Values estimated by a neural network for known or invented materials

## CdS0.4375Se0.5625/In0.9375Al0.0625P on ZnSe0.25Te0.75(001)
ML-HSE06+SOC results
remark: this method failed a lab check
valence band offset ΔE_v (positive if lower in In₀.₉₃₇₅Al₀.₀₆₂₅P): -0.57 eV

## β-Al₀.₇₅In₀.₅Ga₀.₇₅O₃–β-Ga₂O₃ heterointerface, pseudomorphic on β-Al₀.₇₅Ga₁.₂₅O₃(2̄01)
an ML model of a dielectric-dependent hybrid+SOC results
remark: this method failed a lab check
valence band offset ΔE_v (positive if lower in β-Ga₂O₃): 0.36 eV

## amorphous C61As39 oxide
ML-DFT-r2SCAN results
remark: a learned potential made the glass
form. energy: -2.10 eV/atom

## single-layer MoTe₂ in contact with PdBi₂
ML-r2SCAN+rVV10 with HSE06 band edges results
remark: this method failed a lab check
Schottky barrier to the conduction band: 0.37 eV

## ThTe (110)/cubic PbTiO₃ (100) interface
ML-r2SCAN+rVV10 results
remark: this method failed a lab check
W_sep: 2.50 J m⁻²

## Lu₄AlGa₃O₁₂ (P6₃/mmc, no. 194)
ML-DFT-r2SCAN results
total (electronic + ionic) dielectric constant: 13.6

## β-Al₁.₂₅In₀.₂₅Ga₀.₅O₃–β-(InₓGa₁₋ₓ)₂O₃ (x = 0.125) heterointerface, pseudomorphic on β-Al₀.₅Ga₁.₅O₃(001)
an ML model of a dielectric-dependent hybrid+SOC results
remark: this method failed a lab check
conduction band offset ΔE_c (positive if lower in β-Al₁.₂₅In₀.₂₅Ga₀.₅O₃): -0.84 eV

## Ba₃Sn₃H₁₀O₁₂ (Pmma, no. 51)
ML-DFT-r2SCAN results
remark: without LO-TO splitting
highest Γ-point phonon frequency: 3775 cm⁻¹

## Cu (Pm-3n), dilute Al solute
ML-DFT-r2SCAN results
dissolution energy from the elemental solute: -0.61 eV

## Ca₁₂MgAu₅ (Immm, no. 71), Ca vacancy migration, path: the easiest
ML-r2SCAN on a learned potential's paths results
migration barrier: 0.49 eV

## Co₂RuGa₃ (P4/mmm, no. 123), (110) facet
ML-DFT-r2SCAN results
specific surface energy: 1.72 J m⁻²

## film of Pb (111) on Sc₂Si₂O₇ (111) (thortveitite type)
ML-r2SCAN+rVV10 with HSE06 band edges results
Schottky barrier to the conduction band: 2.04 eV

## Hg₀.₃₇₅Cd₀.₁₂₅Mg₀.₅Te–CdₓMg₁₋ₓTe (x = 0.75) heterointerface, pseudomorphic on MgTe(001)
ML-HSE06+SOC results
remark: this method failed a lab check
conduction band offset ΔE_c (positive if lower in Hg₀.₃₇₅Cd₀.₁₂₅Mg₀.₅Te): 0.29 eV

## amorphous N71P8C10Sn11
ML-DFT-r2SCAN results
remark: a learned potential made the glass
density (d): 4.10 g/cm³

## film of Nb (110) on BaO-ended BaTiO₃ (001) (cubic perovskite type)
ML-r2SCAN+rVV10 with HSE06 band edges results
Schottky barrier to the conduction band: -0.06 eV

## MgCdZnO3 (Cc)
ML-DFT-r2SCAN results
average linear thermal expansion coefficient at 300 K: 4.0 ppm/°C